Task: estimate the ML-DFT (PBEsol) result for Ti2Pb2C in R-3m, #166.
Answer: ρ(300 K) 16.5 uOhm cm

Task: estimate the ML-PBEsol with spin–orbit coupling result for CaNiSn2 in Cmcm, #63.
Answer: ρ(300 K) 21.3 uOhm cm

Q: What does ML-DFT (r2SCAN) give for Fe3RuSi4 in Pm, #6?
A: The ρ(300 K) is 59 uOhm cm.

Q: What does ML-DFT (PBEsol) give for Y9Cr6C3N5 in R-3m?
A: The ρ(300 K) is 104 uOhm cm.

Task: estimate the ML-DFT (r2SCAN) result for Mg2Zr5Ti2N5 in Pmmm, #47.
Answer: ρ(300 K) 43.0 uOhm cm

Q: What does ML-DFT (r2SCAN) give for Sr4Pt2Ga3 in C2/m, #12?
A: The ρ(300 K) is 53 uOhm cm.

Q: What does ML-PBEsol with spin–orbit coupling give for Zr9Si6TcMo2C in P6/m, #175?
A: The ρ(300 K) is 127 uOhm cm.

Q: What does ML-DFT (r2SCAN) give for ZrCu2N2 in P-3m1, #164?
A: The ρ(300 K) is 34.1 uOhm cm.

Task: estimate the ML-DFT (r2SCAN) result for Fe2Mn3 in P-3m1.
Answer: ρ(300 K) 43.7 uOhm cm

Q: What does ML-DFT (r2SCAN) give for Sc3InN2 in P63/mmc, #194?
A: The ρ(300 K) is 20.0 uOhm cm.

Task: estimate the ML-PBEsol with spin–orbit coupling result for ZrTaC2 in R-3m, #166.
Answer: ρ(300 K) 15.0 uOhm cm

Task: estimate the ML-DFT (r2SCAN) result for YbHoSi3IrRu2 in Pm, #6.
Answer: ρ(300 K) 33.4 uOhm cm

Q: What does ML-PBEsol with spin–orbit coupling give for BaGe3 in P63/mmc, #194?
A: The ρ(300 K) is 33.5 uOhm cm.

Q: What does ML-DFT (r2SCAN) give for La3Cu6Sn5 in Immm, #71?
A: The ρ(300 K) is 45.9 uOhm cm.

Q: What does ML-DFT (r2SCAN) give for Zn5Rh6Tl in Immm, #71?
A: The ρ(300 K) is 6.5 uOhm cm.

Task: estimate the ML-DFT (r2SCAN) result for Ti2RhB2 in P4/mbm, #127.
Answer: ρ(300 K) 29.6 uOhm cm

Q: What does ML-DFT (r2SCAN) give for Ta3GaN in Pm-3m?
A: The ρ(300 K) is 56 uOhm cm.

Task: estimate the ML-DFT (r2SCAN) result for Er3Si2 in P4/mbm, #127.
Answer: ρ(300 K) 78 uOhm cm

Task: estimate the ML-DFT (r2SCAN) result for Mn4N3 in C2/c, #15.
Answer: ρ(300 K) 85 uOhm cm

Q: What does ML-DFT (r2SCAN) give for Zr4GaN4O in P4/nmm, #129?
A: The ρ(300 K) is 31.2 uOhm cm.

Q: What does ML-DFT (r2SCAN) give for NiIrPt2 in Cmmm, #65?
A: The ρ(300 K) is 8.1 uOhm cm.

Q: What does ML-DFT (r2SCAN) give for DyLi2Si2 in I4/mmm, #139?
A: The ρ(300 K) is 17.8 uOhm cm.

Task: estimate the ML-DFT (r2SCAN) result for Sm2Pd4Ga3 in Cmce.
Answer: ρ(300 K) 97 uOhm cm

Q: What does ML-DFT (PBEsol) give for Sb3Se4 in C2/m, #12?
A: The ρ(300 K) is 99 uOhm cm.